Surrogate-model predictions

1. monoclinic ordered Hf₀.₅Zr₀.₅O₂ (#7), defect pair of a Sc atom occupying a Hf lattice site and a P atom occupying a Hf lattice site, an ordered alloy: ML-predicted HSE binding energy (positive if they attract) (between neutral defects) 4.08 eV
2. ferroelectric orthorhombic HfO₂, defect pair of a La atom occupying a Hf lattice site and an Ag atom occupying a Hf lattice site: ML-predicted HSE binding energy (positive if they attract) (Ag_Hf(-3) + La_Hf(-1) → Ag_Hf–La_Hf(-4)) -0.19 eV
3. zinc-blende GaAs (F-43m), interstitial K next to interstitial N: estimated HSE binding energy (positive if they attract) (K_i(+1) + N_i(0) → K_i–N_i(+1)) 0.34 eV
4. wurtzite BeO (P63mc), Ag on Be's site next to interstitial Cl: ML-HSE binding energy (positive if they attract) (Ag_Be(-1) + Cl_i(+1) → Ag_Be–Cl_i(0)) 1.57 eV
5. α-GaN, defect pair of interstitial Ga and a Be atom occupying a Ga lattice site: surrogate HSE binding energy (positive if they attract) (Be_Ga(-1) + Ga_i(+1) → Be_Ga–Ga_i(0)) 2.3 eV
6. BN (F-43m), Al on B's site next to Ca on B's site: ML-estimated HSE binding energy (positive if they attract) (between neutral defects) 0.16 eV
7. diamond cubic Si (#227), defect pair of a Cr interstitial and a Co interstitial: ML-HSE binding energy (positive if they attract) (Co_i(0) + Cr_i(0) → Co_i–Cr_i(0)) 0.58 eV
8. beta-Ga2O3 (C2/m), Mo on Ga's site next to Si on O's site: ML-HSE binding energy (positive if they attract) (Mo_Ga(+1) + Si_O(+2) → Mo_Ga–Si_O(+3)) 0.06 eV
9. 2H-MoS₂ (#194), defect pair of a Na interstitial and the S vacancy: ML-estimated HSE binding energy (positive if they attract) (v_S(0) + Na_i(+1) → v_S–Na_i(+1)) 0.32 eV
10. monoclinic ZrO2 (P21/c), interstitial Be next to interstitial H: ML-predicted HSE binding energy (positive if they attract) (Be_i(+2) + H_i(+1) → Be_i–H_i(+3)) -0.21 eV
11. zinc-blende ZnS, defect pair of a Se atom occupying a S lattice site and a Se atom occupying a S lattice site: ML-estimated HSE binding energy (positive if they attract) (Se_S(0) + Se_S(+1) → Se_S–Se_S(+1)) 0.08 eV
12. alpha-Al₂O₃ (#167), defect pair of a Na interstitial and a Fe interstitial: surrogate HSE binding energy (positive if they attract) (Fermi level at mid-gap) -0.24 eV